# Neural-network predictions for materials that may not exist (not calculations)

## SrInAlTe4 (space group P4/nbm, No. 125), indium-on-strontium antisite (In_Sr)
ML-r2SCAN+rVV10 with HSE06 band edges results
remark: further charges may be stable
E_c − ε(+1/0): 1.06 eV

## Si3S4 (space group P212121, No. 19), nitrogen on the sulfur site (N_S)
ML-r2SCAN with HSE06 band edges results
remark: further charges may be stable
E_c − ε(+1/0): 2.31 eV

## BaAsSe3 (space group P21/c), F on Se's site
ML-HSE results
remark: further charges may be stable
E_c − ε(+1/0): 1.48 eV

## BaGeO3 (space group Pnma), La on Ba's site
ML-r2SCAN with HSE06 band edges results
remark: further charges may be stable
E_c − ε(+1/0): 0.39 eV

## In2S3 (space group R-3c, No. 167), manganese on the indium site (Mn_In)
ML-HSE results
remark: further charges may be stable
E_c − ε(+1/0): 0.79 eV

## Mg2ZnO3 (space group Cmc21, No. 36), vanadium on the magnesium site
ML-HSE results
remark: further charges may be stable
E_c − ε(+1/0): 0.59 eV

## Ga(IO3)3 (space group P63, No. 173), fluorine on the oxygen site (F_O)
ML-HSE results
remark: further charges may be stable
E_c − ε(+1/0): 2.05 eV

## La2Mo2O9 (space group P-1, No. 2), tin on the molybdenum site (Sn_Mo)
ML-r2SCAN with HSE06 band edges results
remark: further charges may be stable
E_c − ε(+1/0): 2.89 eV

## LiCa4GaAs4 (space group Cm, No. 8), arsenic vacancy (V_As)
ML-HSE results
remark: further charges may be stable
E_c − ε(+1/0): 0.02 eV

## BaSrO2 (space group P-1, No. 2), strontium-on-barium antisite (Sr_Ba)
ML-r2SCAN with HSE06 band edges results
remark: further charges may be stable
E_c − ε(+1/0): 3.75 eV

## ZrS2 (space group R-3m, No. 166), aluminum on the zirconium site (Al_Zr)
ML-r2SCAN+rVV10 with HSE06 band edges results
remark: further charges may be stable
E_c − ε(+1/0): 1.38 eV

## Al2AsP (space group R3m), P on Al's site
ML-DD-RSH-CAM results
remark: further charges may be stable
E_c − ε(+1/0): 0.68 eV

## Ti12In6SiS2O35 (space group P-1), Te on Ti's site
ML-r2SCAN+rVV10 with HSE06 band edges results
remark: further charges may be stable
E_c − ε(+1/0): 1.80 eV

## CaZn3F8 (space group Cm), Zn vacancy
ML-r2SCAN+rVV10 with HSE06 band edges results
remark: further charges may be stable
E_c − ε(+1/0): 5.96 eV

## K5CuAs2 (space group P63/mmc), Ba on K's site
ML-HSE results
remark: further charges may be stable
E_c − ε(+1/0): 0.04 eV

## Ag2InAlSe4 (space group I-4, No. 82), chromium on the indium site (Cr_In)
ML-r2SCAN+rVV10 with HSE06 band edges results
remark: further charges may be stable
E_c − ε(+1/0): 1.39 eV

## Zr3N4 (space group I-43d), C on N's site
ML-DD-RSH-CAM results
remark: further charges may be stable
E_c − ε(+1/0): 1.09 eV

## InSe (space group P63/mmc, No. 194), sulfur on the selenium site (S_Se)
ML-HSE results
remark: further charges may be stable
E_c − ε(+1/0): 1.50 eV

## Mg24PN15 (space group R-3), S on N's site
ML-HSE results
remark: further charges may be stable
E_c − ε(+1/0): 0.01 eV

## TmTa3O9 (space group C2/m, No. 12), hydrogen at an interstitial site (H_i)
ML-HSE results
remark: further charges may be stable; 4f levels left out
E_c − ε(+1/0): 0.12 eV

## CuBSe2 (space group Pna21), Y on Cu's site
ML-r2SCAN with HSE06 band edges results
remark: further charges may be stable
E_c − ε(+1/0): 1.21 eV

## Rb2Pt(CN)4 (space group Imma), O on N's site
ML-r2SCAN with HSE06 band edges results
remark: further charges may be stable
E_c − ε(+1/0): 0.94 eV

## TiSn2O4 (space group P42/mbc, No. 135), chlorine on the oxygen site (Cl_O)
ML-r2SCAN with HSE06 band edges results
remark: further charges may be stable
E_c − ε(+1/0): 0.63 eV

## Hf3ZrO8 (space group I-42m, No. 121), manganese on the zirconium site (Mn_Zr)
ML-HSE results
remark: further charges may be stable
E_c − ε(+1/0): 4.83 eV